Surrogate-model predictions for known or invented materials.

## KCuPaS3 [Cmcm]
ML-DFT (r2SCAN) results
volume: 24.3 Å3/atom

## Y3Tb4Ge13 [Pmc21, No. 26]
ML-DFT (r2SCAN) results
density of states at the Fermi energy: 0.292 per eV per atom